## monoclinic Zr₃Si₅Ge₂O₂₀ (P2₁/c)
ML-DD-r²SCANH with spin-orbit coupling results
estimated E_gap: 8.08 eV

## Ce2Te7O17Br2 (P2/c)
ML-hybrid DFT (HSE06) results
estimated E_gap: 2.27 eV

## tetragonal LaSnOHf₂ (P4/nmm)
ML-hybrid DFT (HSE06) results
estimated E_gap: 0.00 eV

## NaBiP4W2O18 (P21/c)
ML-DD-r²SCANH with spin-orbit coupling results
estimated E_gap: 5.20 eV

## tetragonal Ra₂ZnF₆ (I4/mmm)
ML-hybrid DFT (HSE06) results
estimated E_gap: 7.09 eV

## Na6Y3HfNbS12 (R-3m)
ML-hybrid DFT (HSE06) results
estimated E_gap: 1.84 eV

## orthorhombic Cs₄SeF₂ (Cmcm)
ML-hybrid DFT (HSE06) results
estimated E_gap: 2.84 eV

## monoclinic C₆H₄N₄O₃Zn (P2₁/c)
ML-hybrid DFT (HSE06) results
estimated E_gap: 4.19 eV

## rhombohedral CaZr(PO₄)₂ (R3m)
ML-GW (G0W0@r²SCAN) results
estimated E_gap: 7.27 eV

## hexagonal SrCa₂In₆Pd₃ (P-62m)
ML-hybrid DFT (HSE06) results
estimated E_gap: 0.00 eV

## cubic Cs₃Ag₃Ge₂Se₅O₃ (Fm-3m)
ML-hybrid DFT (HSE06) results
estimated E_gap: 1.10 eV

## CuMg2InTe4 (Pmn21)
ML-hybrid DFT (HSE06) results
estimated E_gap: 1.86 eV